Crystal & Symmetry & Theory & Wavelength at the reflectance minimum [nm] \\
\hline
InMoO₃ & Pnma & ML-r²SCAN & 481 \\
OsBaSi & P4/nmm & ML-r²SCAN & 552 \\
Ru₄BaGe₆ & I4̄2m & ML-r²SCAN & 651 \\
PtInZn₂P₂ & P6̄m2 & ML-r²SCAN & 564 \\
Mg2Ni3Al9 & C2/c & ML-r²SCAN & 540 \\
CuCa₂N₂ & C2/m & ML-r2SCAN+rVV10 & 566 \\
IrRu₂Hf & P4/mmm & ML-r²SCAN & 446 \\
Pd₅Mg₂As & I4/mmm & ML-r²SCAN & 530 \\
AuNi₄Cu₅Fe₅La₅ & Fmm2 & ML-r²SCAN & 506 \\
Zn₂FeZr₅ & Pbam & ML-r²SCAN & 497 \\
MoBi₂AgMn₅Ti₆Sc₆ & Immm & ML-r²SCAN & 481 \\
Au₅Ag₃Al₂Sc₁₀ & P3̄m1 & ML-r²SCAN & 487 \\
Au₄Ir₃Sn₂Cu₃ & R3m & ML-r²SCAN & 486 \\
PtVTi₂ & Fm3̄m & ML-r²SCAN & 438 \\
Pt₃MgY₂Se₄ & P1̄ & ML-r²SCAN & 503 \\
Bi₄CaBa & Pm & ML-r2SCAN+rVV10 & 504 \\